1. film of TiSi$_2$(111) [Fddd] on NbTe$_2$(20$\bar{1}$), lattice match 2: ML-r2SCAN+rVV10 (remark: this method failed a lab check) ideal work of separation 0.63 J/m2
2. bilayer NiSn2N2Se2: ML-r2SCAN+rVV10 (remark: this method failed a lab check) W$_{sep}$ 0.308 J/m2
3. melt-quenched amorphous 72.4B$_2$O$_3$-19SiO$_2$-8.6ZrO$_2$ (mol%): ML-r2SCAN (remark: a learned potential made the glass) ε$_s$ 3.96
4. Ca$_2$Au$_4$Al$_3$Sn (space group P$\bar{4}$m2, #115): ML-r2SCAN intraband plasma frequency 5.17 eV
5. ordered GaS$_{0.25}$Se$_{0.75}$ (space group P6$_3$mc, #186): ML-r2SCAN modulus of elasticity in shear 16.2 GPa
6. CuS$_2$/BP(001) Schottky contact: ML-r2SCAN with HSE06 band edges (remark: this method failed a lab check) n-type barrier height 0.81 eV
7. (120) Rb$_3$PSe$_4$ surface (space group Pm, #6): ML-r2SCAN+rVV10 specific surface energy 0.28 J/m2
8. CdMg4Se5 (space group I-4m2), interstitial Mg, in the growth that favours it most: ML-r2SCAN with HSE06 band edges (remark: further charges may be stable) formation energy with the Fermi level at midgap 1.05 eV
9. ZnHfO$_3$ (space group R3c, #161), interstitial zinc (Zn$_{i}$) diffusion, ion charge: 2, path: the easiest: ML-r2SCAN on a learned potential's paths E$_m$ 1.09 eV
10. In3AsSe3 (space group Cm), (201) surface: ML-r2SCAN specific surface energy 0.43 J/m2
11. BaMg$_3$O$_4$ (space group P2$_1$/m, #11), point defect Mg$_{O}$: ML-r2SCAN with HSE06 band edges (remark: further charges may be stable) ε(+/0) − E$_v$ 3.87 eV
12. RbSr4VTeSe5 (space group P21/c): ML-r2SCAN+rVV10 (remark: without LO-TO splitting) highest optical phonon frequency at Γ 256 1/cm
13. In$_2$RuTe$_2$S (space group Cmc2$_1$, #36), point defect Rh$_{In}$: ML-HSE06 (remark: further charges may be stable) ε(0/-) − E$_v$ 0.48 eV
14. film of SrMg(100) on WO$_3$(001): ML-r2SCAN+rVV10 (remark: this method failed a lab check) ideal work of separation 3.46 J/m2
15. Y(OH)$_2$Cl (space group Pnma, #62): ML-HSE06 high-frequency dielectric constant 3.16
16. Ba$_3$Ga$_8$CuO$_{16}$ (space group Fd$\bar{3}$m, #227): ML-r2SCAN bulk modulus B 153 GPa
17. Fr$_2$Ra$_2$O$_3$ (space group C2/m, #12): ML-r2SCAN+rVV10 hole effective mass m$_h$* 1.96 m_0
18. Ca$_2$Pd$_7$Al (space group P4/mmm, #123): ML-r2SCAN, from the Fermi surface average plasma frequency ω$_p$ 3.97 eV
19. Y$_4$Au$_6$Al$_7$ (space group Im$\bar{3}$m, #229): ML-r2SCAN estimated energy band gap 0.00 eV
20. NaLi$_2$LaBi$_2$ (space group P$\bar{3}$m1, #164), point defect Cu$_{i}$: an ML model of the study of a defect (r2SCAN+rVV10, against HSE06's band edges) (remark: further charges may be stable) energy of formation of the defect with the Fermi energy at the gap centre, in the growth limit that favours it 1.25 eV
21. melt-quenched amorphous La$_{0.78}$Al$_{0.17}$Hf$_{0.05}$O$_{1.413}$N$_{0.074}$: ML-r2SCAN+rVV10 (remark: a learned potential made the glass) E 84 GPa
22. Fm-3m Li3Sb(110) on P-3m1 SnS2(0001): ML-r2SCAN+rVV10 (remark: this method failed a lab check) ideal work of separation 0.61 J/m2
23. CoAs/AlP(001) Schottky contact: ML-r2SCAN interfacial energy σ 1.20 J/m2
24. a-Fe$_{46}$Hf$_{21}$Si$_{25}$Ta$_8$: ML-r2SCAN (remark: a learned potential made the glass) density 9.88 g/cm³
25. Sr$_2$Ge (space group Pnma, #62), point defect Li$_{Sr}$: ML-DD-RSH-CAM (remark: further charges may be stable) ε(0/-) − E$_v$ 0.00 eV
26. Mg/Ga$_2$AsSb(001) Schottky contact: ML-r2SCAN interfacial energy σ -0.16 J/m2
27. (001) LaZn$_9$Fe$_4$Ag$_4$ surface (space group C2/m, #12): ML-r2SCAN workfunction 4.00 eV
28. KLi3Sc3AlF16 (space group Cmcm): ML-r2SCAN (remark: without LO-TO splitting) highest optical phonon frequency at Γ 676 1/cm
29. HfSe$_2$ monolayer contacted by ZrSiS: ML-r2SCAN+rVV10 with HSE06 band edges (remark: this method failed a lab check) n-type barrier height 0.28 eV
30. TiCrCAs (space group P$\bar{3}$m1, #164): ML-r2SCAN intraband plasma frequency 2.33 eV
31. PtSi/GaN(10$\bar{1}$0) Schottky contact: ML-r2SCAN interfacial energy σ 1.01 J/m2
32. CsUTiTe5 (space group Pmma): ML-HSE06+D3 estimated energy band gap 0.00 eV